Estimates, from a fitted model

For each compound: ML-estimated energy gap [eV]; ML-estimated ion-clamped dielectric constant; ML-estimated point of fusion [K]; ML-estimated linear thermal expansion coefficient [ppm/°C]; ML-estimated characteristic Debye temperature [kelvin]
Sn1.98Ge0.02Se3 (Pnma): 0.87, 11.2, 916, 15.6, 171
In0.83Cr0.17P: 0.95, 11.5, 1209, 8.6, 275
BaMgN2Zn: 2.05, 6.0, 1400, 11.9, 367
LaCr9Ga2Ag2Se19: 0.92, 9.3, 1360, 9.0, 242
Er(AlO2)3: 7.11, 3.20, 2147, 7.3, 677
orthorhombic RbCuBr3 (C2221): 1.75, 3.86, 711, 31.0, 135
SbGeEuS4: 1.88, 6.5, 1128, 13.0, 228
Cu3KTe4Ti: 1.29, 7.3, 1098, 17.8, 174
Tb0.7Eu0.3CoO3: 1.17, 6.4, 1935, 8.6, 475
Cs2In0.1Sn0.91I5.9: 1.21, 4.67, 710, 38.3, 97.8
orthorhombic Sr2Nb2TeO10 (Pbca): 3.59, 3.84, 1762, 8.8, 393
Ga2SSe0.4Te1.6: 1.71, 7.0, 1152, 9.9, 223
Sn0.06Ge0.94S: 1.54, 11.4, 835, 13.4, 263
CeTiO4: 2.91, 5.7, 2086, 8.0, 480
Ag3RhCl6: 1.99, 4.39, 711, 24.1, 148
Cd2SnSe4: 1.51, 6.7, 1098, 9.0, 175
CsLa2CuSe3.76O0.24: 1.85, 5.7, 1453, 15.7, 202
Zn0.41Mn0.59Ga2Se4: 2.45, 6.5, 1264, 9.1, 237
Sr6NdTi3O10F7: 3.55, 3.49, 1669, 13.1, 395
CsCe2Ag2.2Li0.8Te5: 1.20, 7.2, 1232, 18.9, 147
Ca3Gd4O9: 5.31, 3.95, 2338, 10.4, 397
CsZn3DyGeSe7: 2.26, 5.8, 1328, 13.0, 202
CsCd4Al5S12: 3.43, 4.54, 1328, 8.6, 252
cubic Cs4SiSe3.57S0.43 (P-43n): 2.83, 3.62, 955, 30.7, 121